ML-r2SCAN and r2SCAN+rVV10 gives Mn3Sb2S6 [Cmc21] an optical permittivity ε_opt of 10.3.
ML-DFT (r2SCAN) gives LaTa₆Mn₂Ga₉ [R3̄m, no. 166] an intraband plasma frequency of 2.16 eV.
ML-DFT (r2SCAN) gives the (0001) facet of Zr₄Pt₃O₃ [P6₃/mmc, no. 194] an electron work function of 4.25 eV.
ML-HSE06 with spin–orbit coupling gives AlP/In0.1875Al0.8125As on GaAs(001) (remark: this method failed a lab check) a band offset VBM(AlP) − VBM(In₀.₁₈₇₅Al₀.₈₁₂₅As) of -0.54 eV.
ML-r2SCAN with HSE06 band edges gives a dysprosium-for-tin substitution in BeSnAs₂ [I4̄2d, no. 122] (remark: further charges may be stable; 4f levels left out) a charge-state transition level (0/-) referenced to the VBM of 0.02 eV.
ML-DFT (r2SCAN) gives HfC deposited on GaP(110) an interface energy E_int of 0.72 J/m^2.
ML-r2SCAN+rVV10 predicts that amorphous SiZrON (27.8 at.% Si, 9.3 at.% Zr, 40.3 at.% O and 22.6 at.% N) (remark: a learned potential made the glass) has a formation energy of -2.35 eV atom⁻¹.
ML-r2SCAN+rVV10 with HSE06 band edges gives orthorhombic PtSi(011) deposited on tetragonal ZnGeAs₂(110) (remark: this method failed a lab check) an n-SBH of 0.65 eV.
ML-DFT (r2SCAN) gives LaY₂GaO₆ [P1, no. 1] an estimated band-gap energy of 4.17 eV.
ML-HSE06 with spin–orbit coupling gives the interface of In₀.₁₈₇₅Al₀.₈₁₂₅As₀.₁₈₇₅Sb₀.₈₁₂₅ with Cd₀.₃₁₂₅Mg₀.₆₈₇₅Se₀.₆₂₅Te₀.₃₇₅ (substrate: GaSb(001)) (remark: this method failed a lab check) a band offset VBM(In₀.₁₈₇₅Al₀.₈₁₂₅As₀.₁₈₇₅Sb₀.₈₁₂₅) − VBM(Cd₀.₃₁₂₅Mg₀.₆₈₇₅Se₀.₆₂₅Te₀.₃₇₅) of 1.21 eV.
ML-DFT (r2SCAN) predicts that Sr₃Ga₁₁Fe₃PdAu₅ [P31m, no. 157] has an intraband plasma frequency of 2.93 eV.
ML-r2SCAN with HSE06 band edges predicts that a fluorine-for-oxygen substitution in cadmium arsenate [P2₁/c, no. 14] (in the growth that favours it most) (remark: further charges may be stable) has a formation energy ΔEf with the Fermi level at the center of the bandgap of -0.28 eV.
ML-r2SCAN+rVV10 predicts that amorphous Se-Te-Si-As (10 at.% Te, 4 at.% Si and 2 at.% As, balance Se) (remark: a learned potential made the glass) has a density (d) of 4.30 g/cm3.
ML-DFT (r2SCAN) predicts that the (051) facet of Mg₉TeSe₅S₃ [C222₁, no. 20] has an ionization energy of 6.21 eV.
ML-r2SCAN with HSE06's shift gives amorphous Ga-Se-S-Te (27 at.% Se, 8 at.% S and 6 at.% Te, balance Ga) (remark: a learned potential made the glass; this method failed a lab check) an estimated Tauc gap energy ET of 1.05 eV.
an ML model of a learned potential gives amorphous tantalum silicon yttrium niobium oxide (Si/(Ta+Si+Y+Nb) = 0.24, Y/(Ta+Si+Y+Nb) = 0.12, Nb/(Ta+Si+Y+Nb) = 0.1) a mass per unit volume of 5.41 g/cm3.
ML-r2SCAN+D3 predicts that amorphous S-Ge-Te (27 at.% Ge and 15 at.% Te, balance S) (remark: a learned potential made the glass) has an estimated bandgap energy with band tails omitted of 1.86 eV.
ML-hybrid DFT (HSE06) predicts that Ge vacancy in Cs2Ge3P3 [C2/m] (remark: further charges may be stable) has a charge-state transition level (+/0) referenced to the VBM of 0.35 eV.
ML-DFT (r2SCAN) gives NaAgV2O4F4 [P21] (remark: without LO-TO splitting) an ω_max(Γ) of 996 cm⁻¹.
ML-DFT (r2SCAN) predicts that amorphous Zr78Al16Hf6 (remark: a learned potential made the glass) has a density (d) of 6.50 g/cm3.
ML-DFT (r2SCAN) predicts that AgScS₂ [Pnma, no. 62] has an incompressibility of 73 GPa.
ML-DFT (r2SCAN) predicts that MoCr2Co5 [I4/mmm] has an enthalpy of formation of 0.17 eV atom⁻¹.
ML-r2SCAN+rVV10 predicts that the rock-salt NaH(100)/tetragonal Sr₂ZnN₂(110) interface (remark: this method failed a lab check) has an ideal work of separation of 0.50 J/m^2.
ML-r2SCAN+U predicts that Na₄Ni₃Sn₃Ta₂O₁₆ [Cm, no. 8] has a shear modulus G of 55 GPa.
ML-r2SCAN+U+rVV10 gives MnGa2Ge4Cl4 [C2/m] an effective mass of electrons of 0.38 m0.
ML-r2SCAN+rVV10 gives the Fe2P-type Pd₂Si(101̄1)/Ag(111) interface (remark: this method failed a lab check) an ideal work of separation of 2.16 J/m^2.
ML-DFT (r2SCAN) gives NaCdAlF₆ [Pnma, no. 62] (remark: without LO-TO splitting) an ω_max(Γ) of 675 cm⁻¹.
ML-DD-RSH-CAM predicts that an iron-for-tin substitution in ordered AgSn₀.₅Ge₀.₅S₂ [Pmn2₁, no. 31] (remark: further charges may be stable) has a charge-state transition level (0/-) referenced to the VBM of 1.89 eV.
ML-DD-RSH-CAM predicts that an oxygen vacancy in Cd₂PaVO₆ [R3, no. 146] (remark: further charges may be stable) has a charge-state transition level (+/0) referenced to the VBM of 2.30 eV.
ML-r2SCAN with HSE06 band edges predicts that TiSb deposited on Si(110) (remark: this method failed a lab check) has an n-SBH of 0.34 eV.
ML-r2SCAN+rVV10 with HSE06 band edges predicts that tetragonal CuInS₂(101) covered by cubic Y₂O₃(110), coincidence cell 2 has a band offset VBM(Y₂O₃) − VBM(CuInS₂) of -2.04 eV.
ML-DD-r2SCANH with spin-orbit coupling predicts that Mg₃Pb₆Te₂Se₇ [P3̄1m, no. 162] has an estimated band-gap energy of 0.79 eV.